According to ML-r²SCAN+rVV10, Pnma Pt2Ge3(100) on Cm ScAl3N4(010) [wurtzite (11-20)], fit 2 (remark: this method failed a lab check) has a work of separation of 1.81 J/m^2.
At the ML-r²SCAN+rVV10 level, hexagonal SrPd<sub>5</sub> (10-10) with a cubic K<sub>2</sub>SiF<sub>6</sub> (111) overlayer (remark: this method failed a lab check) shows a work of separation of 0.58 J/m^2.